Machine-learning estimates, not calculations

When Cu$_{15}$Si$_4$ (110) deposited on CsICl$_2$ (11$\bar{2}$0) is calculated with estimated r2SCAN+rVV10 (remark: this method failed a lab check: work of separation), the work of separation is 1.36 J/m².
We ran estimated r2SCAN+rVV10 on V$_3$S (101) deposited on Nb$_3$Si$_2$ (110) and found that its work of separation is 4.2 J/m².
When P42/mnm SnO2(100) on P63/m Si3N4(11-20) is calculated with estimated r2SCAN+rVV10, the work of separation is 2.15 J/m².
When BaMg$_2$P$_2$ (10$\bar{1}$1) deposited on BaAgP (10$\bar{1}$0) is calculated with estimated r2SCAN+rVV10, the work of separation is 0.8 J/m².
We ran estimated r2SCAN+rVV10 on Fm-3m HfB12(110) on P21 Te2O5(001) (remark: this method failed a lab check: work of separation) and found that its work of separation is 2.37 J/m².
We ran estimated r2SCAN+rVV10 on Nb (110) deposited on Xe (110) (remark: this method failed a lab check: work of separation) and found that its work of separation is 0.2 J/m².
We ran estimated r2SCAN+rVV10 on Cu$_3$NbS$_4$ (110) deposited on YScO$_3$ (100) and found that its work of separation is 1.12 J/m².
When Fm-3m Ir(111) on I4/mmm TaNi2(110) is calculated with estimated r2SCAN+rVV10, the work of separation is 5.5 J/m².